Surrogate-model predictions

zinc-blende InP in F-43m, Ga atom occupying a P site paired with an O interstitial / ML-estimated HSE06 (remark: shallow levels aren't counted) / E(0/-1) − E_VBM: 0.94 eV
hexagonal La2O3, phosphorus at an oxygen site next to a Zr_La substitution / ML-HSE06 / binding energy, neutral complex from neutral partners: 2.96 eV
cubic ZnSe, Mg_Zn-V_Zn complex / estimated HSE06 / energy gain upon Mg_Zn(0) + v_Zn(-1) → Mg_Zn–v_Zn(-1): 0.18 eV
BeO in P63mc, S hopping via vacancies, wurtzite, on O's site, paired with a vacancy of O, charge +2 / estimated r2SCAN / migration enthalpy: 2.71 eV